1. interface of Al0.375In0.625P with Ge0.15625Si0.84375, pseudomorphic on Si(001): ML-HSE06 + SOC (remark: this method failed a lab check) VBM of the first layer relative to the second layer -0.22 eV
2. interface of Al0.9375In0.0625P with GaSb0.25P0.75, pseudomorphic on Al0.5Ga0.5P(001): ML-HSE06 + SOC (remark: this method failed a lab check) VBM of the first layer relative to the second layer -1.31 eV